Estimated by a model fitted to DFT

Compound & Symmetry & System & Theory & Remark & Result \\
\hline
ZnTe & F-43m & Sn interstitial in charge state +2, zinc-blende & ML-r2SCAN & - & migration barrier 1.04 eV \\
monoclinic HfO2 & P21/c & I at an O site next to a Fe_i interstitial & ML-estimated HSE06 & - & binding energy (positive if they attract) (I_O(+1) + Fe_i(0) → I_O–Fe_i(+1)) 0.44 eV \\
4H-carborundum & - & defect pair of substitutional vanadium on the silicon site and a copper interstitial & ML-HSE06 & shallow levels aren't counted & (+/0) level relative to the valence band maximum 1.38 eV \\
β-Ga2O3 & C2/m & N on O's site next to interstitial K & surrogate HSE06 & - & binding energy when E_F lies at the conduction band's bottom 0.54 eV \\
wurtzite ZnO & - & extra, interstitial Li atom paired with interstitial Li & surrogate HSE06 & - & neutral-state association energy -0.32 eV \\
Cu2O & Pn-3m & Sc migration by the interstitial mechanism, cuprite, charge +1 & surrogate r2SCAN & - & migration barrier 0.37 eV \\
zinc-blende BN & - & S on N's site next to Sn on B's site & ML-estimated HSE06 & - & binding energy (positive if they attract) (S_N(+1) + Sn_B(-1) → S_N–Sn_B(0)) 1.36 eV \\
rutile GeO2 & - & complex of a La_Ge substitution and a Si_Ge substitution & surrogate HSE06 & shallow levels aren't counted & +2/+1 level relative to the VBM 0.04 eV \\
tetragonal SrTiO3 & I4/mcm & Ba on Ti's site next to Cl on O's site & surrogate HSE06 & shallow levels aren't counted & ε(+2/+1) above the valence band maximum 0.49 eV \\
zinc-blende ZnSe & - & Cl in place of one Se atom paired with Y replacing a Zn atom & surrogate HSE06 & - & binding energy evaluated at the conduction band's bottom 0.17 eV \\
GaAs & - & S interstitial [+2], zinc-blende & ML-r2SCAN & - & diffusion barrier 1.1 eV \\
α-quartz SiO2 & P3221 & Te at an O site next to a Be interstitial & ML-predicted HSE06 & - & neutral-state association energy 0.98 eV \\